Estimated by a model fitted to DFT

estimated HSE06 predicts that Ag on C's site next to interstitial N in 3C-SiC in F-43m has a binding energy of the complex (positive = bound) for (Ag_C-N_i)′ formed from Ag_C′ + N_i^× of 1.83 eV.

ML-HSE06 predicts that the Mn interstitial paired with a substitutional N impurity at the O site in HfO2 (hafnium oxide) in Pca21 (remark: shallow levels aren't counted) has a donor ionization energy (+/0) of 2.91 eV.

ML-estimated HSE06 predicts that a substitutional Nb impurity at the Si site paired with a substitutional Ga impurity at the Si site in alpha-quartz silica in P3221 has a binding energy of the complex (positive = bound) for neutral defects of 4.38 eV.

ML-HSE06 gives a substitutional Nb impurity at the Al site paired with a substitutional Fe impurity at the Al site in corundum (alumina) (remark: shallow levels aren't counted) a transition level ε(3+/2+) measured down from the CBM of 7.82 eV.